According to ML-DFT (r2SCAN), nickel-yttrium-tantalum glass (56 at.% Ni, 33 at.% Y and 11 at.% Ta) (remark: a learned potential made the glass) has a mass per unit volume of 7.78 g/cm³.